| Compound | Symmetry | Theory | Limiting efficiency of a 0.5-micrometre-thick solar cell based on the direct absorption spectrum [%] |
|---|---|---|---|
| Ba4Ti3O10 | #42 | ML-r2SCAN+rVV10 shifted to the HSE06 gap | 0.1 |